# Neural-network predictions (not first-principles results)

With ML-r2SCAN+rVV10 with HSE06 band edges, we obtain for 1L WSe₂ on an Y(0001) electrode (remark: this method failed a lab check) an electron barrier of 0.7 eV.
With ML-DFT-HSE06, we obtain for Pr₂Ge₂O₇ (P1̄, triclinic) a formation energy of -2.6 eV/atom.
Calculations on P4/mmm MnPt(110) on F-43m GaAs(111)A with ML-r2SCAN+rVV10 (remark: this method failed a lab check) yield a work of separation of 2.1 J/m².
Calculations on amorphous germanium-silicon-selenium (31 at.% Ge, 30 at.% Si and 39 at.% Se) with ML-r2SCAN+D3 (remark: a learned potential made the glass) yield a formation energy of -0.1 eV/atom.
Calculations on a neutral oxygen vacancy defect (v_O) in SrCaGeO₄ (P2₁2₁2₁, orthorhombic) (O-rich conditions) with ML-DFT-r2SCAN yield a formation energy of 4.1 eV.
With ML-DFT-r2SCAN, we obtain for crystalline LuCa on amorphous ZrO2 (remark: a learned potential made the glass) a unrelaxed work of separation of 4.5 J/m².
With ML-HSE06+SOC, we obtain for an In₀.₇₅Al₀.₁₂₅Ga₀.₁₂₅P/Zn₀.₅₆₂₅Cd₀.₄₃₇₅S₀.₉₃₇₅Te₀.₀₆₂₅ heterostructure, (110) orientation, at the in-plane lattice constant of In₀.₂₅Ga₀.₇₅As (remark: this method failed a lab check) a hole barrier from the first layer into the second of 0.6 eV.
With ML-DFT-r2SCAN, we obtain for the (110) SrS surface (Fm3̄m, cubic) a surface energy of 0.8 J/m2.
Calculations on Ba₂Mg₅Ag₃ (Ibam, orthorhombic) with ML-DFT-HSE06 yield a predicted band gap of 0.0 eV.
Calculations on NbSi₂/Ga₂AsP(001) with ML-DFT-r2SCAN yield an interface energy of 1.4 J/m².
Calculations on TiCr₂/SiGe(110) with ML-r2SCAN with HSE06 band edges (remark: this method failed a lab check) yield an electron barrier of 0.6 eV.
With ML-DFT-r2SCAN, we obtain for Sr₂SnMgS₅ (Cmc2₁, orthorhombic) a predicted band gap of 1.1 eV.
With ML-r2SCAN+rVV10, we obtain for Ac(110) on a CaSe(100) substrate (remark: this method failed a lab check) a work of separation of 0.7 J/m².
Calculations on AgMg(110) on B-ended YB2(0001) (aluminium diboride structure) with ML-r2SCAN+rVV10 (remark: this method failed a lab check) yield a work of separation of 3.4 J/m².
Calculations on the (110) surface of ZrTaInTe4 (P4/mmm) with ML-r2SCAN+rVV10 yield a work function of 4.2 eV.
Calculations on the (151) Dy₂As₃ surface (Cmcm, orthorhombic) with ML-DFT-r2SCAN yield a surface energy of 0.8 J/m2.
Calculations on the (011̄2) LiTlZr₂S₄ surface (R3̄m, rhombohedral) with ML-r2SCAN+rVV10 yield a surface energy of 0.6 J/m2.
Calculations on CaLaMo₂O₈ (I4̄, tetragonal) with ML-HSE06 with spin-orbit coupling where it matters, over all directions yield a mean electron effective mass of 3 m_e.
With ML-DFT-r2SCAN, we obtain for a-HfSiO₄ with a Re₃Os metal gate (remark: a learned potential made the glass; this method failed a lab check) an effective work function of 4.5 eV.
Calculations on the (0001) MgMnTeS surface (R3m, rhombohedral) with ML-r2SCAN+rVV10 yield a surface energy of 0.7 J/m2.
Calculations on Pt₂CuZn₅ (I4/mmm, tetragonal) with ML-DFT-r2SCAN yield a shear modulus of 47 GPa.
With ML-r2SCAN+rVV10, we obtain for cubic C(110) on a MnO₂(100) substrate (remark: this method failed a lab check) a work of separation of 3.2 J/m².
With ML-r2SCAN+rVV10, we obtain for the (51-2) surface of CuPbGaSe3 (Cm) a surface energy of 0.5 J/m2.
With ML-r2SCAN+rVV10, we obtain for SrSnHgPbF₈ (P2₁/c, monoclinic) a shear modulus of 17 GPa.
Calculations on monolayer Sb2Te3 on Zn(10-10) with ML-r2SCAN+rVV10 with HSE06 band edges (remark: this method failed a lab check) yield an electron barrier of -0.1 eV.
With ML-DFT-r2SCAN, we obtain for mercury in iridium at 800 K a free energy of segregation to grain boundaries of -1.0 eV.
With ML-r2SCAN+rVV10, we obtain for amorphous germanium-silicon (21 at.% Ge and 79 at.% Si) (remark: a learned potential made the glass) a formation energy of 0.2 eV/atom.
Calculations on a-HfO₂ with a crystalline AlV metal gate with ML-DFT-r2SCAN (remark: a learned potential made the glass) yield a unrelaxed work of separation of 2.5 J/m².
With ML-DFT-r2SCAN, we obtain for a neutral carbon vacancy defect (v_C) in Hf₄NbC₄ (I4/m, tetragonal) (C-rich conditions) a formation energy of 2.0 eV.
Calculations on the (111) CsLiTiF₆ surface (Pbcn, orthorhombic) with ML-DFT-r2SCAN yield a surface energy of 0.2 J/m2.
Calculations on PbAgIn₂ (I4/mmm, tetragonal) with ML-DFT-r2SCAN yield a phonon-limited resistivity at 300 K of 22 μΩ cm.
Calculations on PoSbS3 (Pnma) (at 300 K) with ML-DFT-r2SCAN yield an isotopically pure lattice thermal conductivity of 1.0 W/(m K).